| Crystal | Symmetry | Functional | Lowest bare plasma energy over all polarisations [eV] |
|---|---|---|---|
| Zr7Cu3Mo3Pd2Au2 | Pm | ML-r2SCAN | 2.1 |
| copper(I) antimonide | #63 | ML-r2SCAN | 4.7 |
| TiRh3Al2 | #129 | ML-r2SCAN | 3.2 |
| Ni8Ga3 | #12 | ML-r2SCAN | 3.4 |